- monolayer GeSe in contact with Os(10-10): ML-r2SCAN+rVV10 work of adhesion W_adh for rigid separation 3.71 J/m2
- monolayer MoSSe (S side down) in contact with Sn(101): ML-r2SCAN+rVV10 work of adhesion W_adh for rigid separation 0.41 J/m2
- monolayer PdS2 on W(100): ML-r2SCAN+rVV10 work of adhesion W_adh for rigid separation 6.25 J/m2
- monolayer WSe₂ in contact with NbSe₂: ML-r2SCAN+rVV10 work of adhesion W_adh for rigid separation 0.32 J/m2
- monolayer MoS₂ in contact with ZrSiSe: ML-r2SCAN+rVV10 work of adhesion W_adh for rigid separation 0.29 J/m2
- monolayer GaSe in contact with Au(111): ML-r2SCAN+rVV10 work of adhesion W_adh for rigid separation 0.50 J/m2
- monolayer α-In₂Se₃ (octahedral In down) in contact with CoSi₂(110): ML-r2SCAN+rVV10 work of adhesion W_adh for rigid separation 2.01 J/m2
- monolayer MoS2 on PdTe2: ML-r2SCAN+rVV10 work of adhesion W_adh for rigid separation 0.28 J/m2
- monolayer Bi2Te3 on Rh(110): ML-r2SCAN+rVV10 work of adhesion W_adh for rigid separation 3.25 J/m2
- monolayer ZrS3 on Ir(111): ML-r2SCAN+rVV10 work of adhesion W_adh for rigid separation 2.01 J/m2
- monolayer Sb₂Te₃ in contact with Sn(101): ML-r2SCAN+rVV10 work of adhesion W_adh for rigid separation 0.44 J/m2
- monolayer BiOBr in contact with Pd(111): ML-r2SCAN+rVV10 work of adhesion W_adh for rigid separation 0.65 J/m2
- monolayer PtSe₂ in contact with TiC(100): ML-r2SCAN+rVV10 work of adhesion W_adh for rigid separation 0.65 J/m2
- monolayer PdS2 on NbN(100): ML-r2SCAN+rVV10 work of adhesion W_adh for rigid separation 2.51 J/m2
- monolayer MoS2 on Rh(100): ML-r2SCAN+rVV10 work of adhesion W_adh for rigid separation 1.91 J/m2
- monolayer Bi₂Se₃ in contact with Os(0001): ML-r2SCAN+rVV10 work of adhesion W_adh for rigid separation 2.55 J/m2